Estimates, from a fitted model

# ML-estimated band gap [eV]; ML-estimated average volume per atom [Å³]; ML-estimated Young's modulus [GPa]
InSe2: 1.39 26 40.0
Dy3WCl3O6 (P63/m, No. 176): 3.56 14.5 140
Li0.26Zn0.74Ge1.1Ga0.9N3: 3.17 11.6 230
SrZr(PSe4)2: 1.66 27 35.1
C2/m Rb4TiO4: 3.94 22 32.1
Ba3Ho2(AsS4)4: 2.48 25 41.4
Ba3Fe6Ge5Se20S2: 1.19 25 46.1
InAs0.95P0.05: 0.43 28 71
Ba0.8Sr0.2Mn2Bi2: 0.03 30 46.6
Cu3Sc2(SeCl4)2: 2.15 23 31.7
Pb0.9Sr0.1Te: 0.44 34 59
MnTe0.025O0.975: 3.66 11.4 141
NbSCl3: 1.90 25 24.6
K2Rb2SnS4: 2.93 32 20.2
K2Sr3C3O9F2: 6.44 14.8 62
ZnSnP0.4As1.6: 0.90 25 85